Approximate values from a learned model (not calculations).

At the ML-r²SCAN+U and HSE06 level, CaCrTiP3O12 (R3c, No. 161) shows an electronic part of the polarisability (α_el) of 22.2 Å³ per formula unit.

According to ML-r²SCAN+U and HSE06, Ca2CoMoO6 (C2/m) has an electronic part of the polarisability (α_el) of 15.6 Å³ per formula unit.

According to ML-DFT-HSE06, ScGaO3 (R-3c) has an electronic part of the polarisability (α_el) of 6.26 Å³ per formula unit.

At the ML-r²SCAN and r²SCAN+rVV10 level, Ag2AlGaTe4 (I-4) shows an electronic part of the polarisability (α_el) of 41.7 Å³ per formula unit.

According to ML-r²SCAN+U+rVV10 and HSE06, Mn9Si2GeSe12 (P6_3mc, No. 186) has an electronic part of the polarisability (α_el) of 78 Å³ per formula unit.

At the ML-DFT-r2SCAN level, Rb3MoO7As (C2/m, No. 12) shows an electronic part of the polarisability (α_el) of 19.6 Å³ per formula unit.

At the ML-DFT-HSE06 level, W2SnBa3O12 (P2_13, No. 198) shows an electronic part of the polarisability (α_el) of 30.8 Å³ per formula unit.

According to ML-DFT-HSE06, LiVO3 (Cc) has an electronic part of the polarisability (α_el) of 6.32 Å³ per formula unit.

According to ML-r²SCAN and r²SCAN+rVV10, NiGeS3 (C2/m, No. 12) has an electronic part of the polarisability (α_el) of 16.3 Å³ per formula unit.

At the ML-DFT-HSE06 level, Ba3MgTa2O9 (R-3m) shows an electronic part of the polarisability (α_el) of 25.0 Å³ per formula unit.

According to ML-DFT-HSE06, CuY2LiSe4 (Cmcm, No. 63) has an electronic part of the polarisability (α_el) of 28.9 Å³ per formula unit.

According to ML-DFT-HSE06, Sr6N2Se3 (R-3c, No. 167) has an electronic part of the polarisability (α_el) of 40.3 Å³ per formula unit.